ML estimates for known or invented materials (not first-principles results).

Mn3Ni12Zn [P4/mmm] | ML-DFT (r2SCAN) | ω_p: 4.95 eV
Pd₂Al₁₃Hf₅Y₂ [Cm, monoclinic] | ML-DFT (r2SCAN) | ω_p: 2.68 eV
Zn₅Pt₂La [Immm, orthorhombic] | ML-DFT (r2SCAN) | ω_p: 5.20 eV
Re₂Ta₄Ge₂C₃ [P3m1, trigonal] | ML-DFT (r2SCAN) | ω_p: 4.01 eV
Sr7Zn4Cu3Pt3 [Pmm2] | ML-DFT (r2SCAN) | ω_p: 3.53 eV
PtNb₂Ta₃ [Cmce, orthorhombic] | ML-DFT (r2SCAN) | ω_p: 4.44 eV
Ag₄CaP₂ [R3̄m, rhombohedral] | ML-DFT (r2SCAN) | ω_p: 1.57 eV
NaAg₂F₆ [C2/m, monoclinic] | ML-r2SCAN+U | ω_p: 1.21 eV
Ni₂In₃V₂Zr₂ [P3m1, trigonal] | ML-DFT (r2SCAN) | ω_p: 1.51 eV
Ni₃Y₃Ge₂Si [P6̄2m, hexagonal] | ML-DFT (r2SCAN) | ω_p: 3.26 eV
Mg₁₄CaAs [P6̄m2, hexagonal] | ML-DFT (r2SCAN) | ω_p: 4.21 eV
V₂CAl [P6₃/mmc, hexagonal] | ML-DFT (r2SCAN) | ω_p: 3.93 eV
Pd₅MnDy [P4/mmm, tetragonal] | ML-DFT (r2SCAN) | ω_p: 4.19 eV
Ga₂Mg₃Zn [C2/c, monoclinic] | ML-DFT (r2SCAN) | ω_p: 6.96 eV
CrMo₂B₂ [Pmma, orthorhombic] | ML-DFT (r2SCAN) | ω_p: 3.51 eV
AuAgPdPt [P4mm, tetragonal] | ML-DFT (r2SCAN) | ω_p: 6.11 eV
W3B2 [I41/amd] | ML-DFT (r2SCAN) | ω_p: 5.62 eV
Rh₂Tl₂O₇ [Fd3̄m, cubic] | ML-DFT (r2SCAN) | ω_p: 1.64 eV
Pd₆ThPr [Fm3̄m, cubic] | ML-DFT (r2SCAN) | ω_p: 4.09 eV
Sn₄Rh₆Ba [P3̄m1, trigonal] | ML-DFT (r2SCAN) | ω_p: 3.06 eV
Ni3Ga2Ge [C2/m] | ML-DFT (r2SCAN) | r2SCAN plasma frequency: 4.70 eV
Au₆PtMg [I4/mmm, tetragonal] | ML-DFT (r2SCAN) | ω_p: 6.68 eV
MnCr₆Si [Pm3̄, cubic] | ML-DFT (r2SCAN) | ω_p: 2.24 eV
GaInAgMg [Immm, orthorhombic] | ML-DFT (r2SCAN) | ω_p: 7.34 eV
PaTe₂ [P3̄m1, trigonal] | ML-r2SCAN+rVV10 | ω_p: 1.25 eV
CuSmSb [P6₃/mmc, hexagonal] | ML-DFT (r2SCAN) | ω_p: 2.11 eV
U2Ag2Ge3 [C2/m] | ML-DFT (r2SCAN) | ω_p: 1.86 eV
BiAuSr [P6₃/mmc, hexagonal] | ML-DFT (r2SCAN) | ω_p: 1.14 eV
Mg4Pd3As [R-3m] | ML-DFT (r2SCAN) | ω_p: 5.35 eV
Mn₂Cs₃S₄ [C2/c, monoclinic] | ML-r2SCAN+rVV10 | ω_p: 0.68 eV
Zn₂Cu₁₀Y [P6₃/mcm, hexagonal] | ML-DFT (r2SCAN) | ω_p: 4.91 eV
Pt₂Pd₂NiTi₃Eu [Pmmm, orthorhombic] | ML-DFT (r2SCAN) | ω_p: 2.80 eV